Estimated by a model fitted to DFT

estimated r2SCAN+rVV10 gives P63/mmc Ti2AlC(0001) on I-42m Cu2CdGeTe4(103) (remark: this method failed a lab check: work of separation) a work per unit area to separate the interface into two free surfaces of 3.21 J/m². estimated r2SCAN+rVV10 predicts that P42/mnm CoGa3(001) on Cmcm ScGe(010) has a work per unit area to separate the interface into two free surfaces of 2.31 J/m². estimated r2SCAN+rVV10 gives I-42d CdSnP2(101) covered by F-43m InP(110) a work per unit area to separate the interface into two free surfaces of 1.06 J/m². estimated r2SCAN+rVV10 gives Pm-3m TiRu(100) covered by Fm-3m InTe(111) a work per unit area to separate the interface into two free surfaces of 2.5 J/m². estimated r2SCAN+rVV10 gives I4/mmm K2HgO2(001) covered by F-43m CuBr(110) a work per unit area to separate the interface into two free surfaces of 0.25 J/m². estimated r2SCAN+rVV10 gives I4/mmm Gd2BiO2(101) covered by Pnma NiGe(001) a work per unit area to separate the interface into two free surfaces of 1.09 J/m². estimated r2SCAN+rVV10 predicts that I-42d ZnGeAs2(101) covered by Pnma IrSi(010) (remark: this method failed a lab check: work of separation) has a work per unit area to separate the interface into two free surfaces of 1.84 J/m². estimated r2SCAN+rVV10 gives Pm-3m ZrRh3(110) covered by P4/nmm PaAs2(001) a work per unit area to separate the interface into two free surfaces of 3.77 J/m². estimated r2SCAN+rVV10 predicts that P63mc BeO(0001)A covered by P6/mmm HfB2(0001) (remark: this method failed a lab check: work of separation) has a work per unit area to separate the interface into two free surfaces of 3.44 J/m². estimated r2SCAN+rVV10 gives Fm-3m SrO(100) covered by P4/nmm BiOBr(001) a work per unit area to separate the interface into two free surfaces of 0.35 J/m². estimated r2SCAN+rVV10 predicts that Fddd TiGe2(010) covered by Pm-3m LuPd(100) has a work per unit area to separate the interface into two free surfaces of 2.64 J/m². estimated r2SCAN+rVV10 predicts that P-3m1 Zr5Te6(10-10) covered by Pnma PtGe(001) has a work per unit area to separate the interface into two free surfaces of 1.2 J/m².